Approximate values: calculated results with some random noise added.

Question: For Mo3Y on amorphous ZrO2 (remark: a learned potential made the glass; doubtful), what is the p-type SBH in approximate r²SCAN with HSE06 band edges? Answer: 4.9 eV.
Estimated pairing energy for neutral pair from neutral constituents (> 0 is attractive) for C on the O site complexed with Ga on the Zr site in monoclinic ZrO2 (P2_1/c) (approximate HSE06 hybrid DFT): 3.9 eV.
Next is the Ge-site P impurity in the a-Ti0.50(Si,Ge)0.50 contact layer on Si0.5Ge0.5 (sample 6, site 6, coordination shell: 5 Ti, 2 Si), where approximate HSE06+SOC puts the ΔE_seg (bulk reference) at about -1.29 eV.
In the case of GeS monolayer on an Au(110) electrode (remark: this method failed a lab check: a barrier's change between two contacts, against spectra), the p-type SBH from approximate r²SCAN+rVV10 with HSE06 band edges is 1.2 eV.
Q: What is the approximate PBE0 pairing energy for (Hf_Al-O_N)^{×} from Hf_Al^{×} + O_N^{×} (> 0 is attractive) for Hf on the Al site complexed with O on the N site in 2H-AlN? A: about 1.21 eV.
We consider Zr on the Y site complexed with Zr on the Y site in bixbyite Y2O3, for which the approximate PBE0 (-1/-2) level relative to the valence band maximum is 5.8 eV.
For diffusion of the In_Al-V_Al complex in fcc Al, we find the approximate r2SCAN meta-GGA E_f^vac to be 0.68 eV.
The approximate r2SCAN meta-GGA value of the solute segregation energy at the strongest trapping site for Hf in Ag at 800 K is -0.1 eV.
For the pairing energy for neutral pair from neutral constituents (> 0 is attractive) for Ag on the Zn site complexed with a Zn monovacancy in wurtzite ZnO, the approximate HSE06 hybrid DFT value is 0.7 eV.
What does approximate HSE06 hybrid DFT give for the migration energy (Em) for three-dimensional transport of diffusion of the Ge_Ga-V_Ga complex in zinc-blende GaAs (-2 charge state)? about 2.60 eV.
The entry for Mo migration by the vacancy mechanism in Ag (Fm-3m, fcc, on Ag's site, paired with a vacancy of Ag) records the approximate r2SCAN meta-GGA energy of the highest saddle point for an impurity jump as about 1.4 eV.
